Learned estimates of DFT results for materials that may not exist (not calculations).

Ag₃BaGeAs in #63 / ML-DFT (r2SCAN) / imaginary dielectric function ε2 (interband only) at 0.75 eV: 21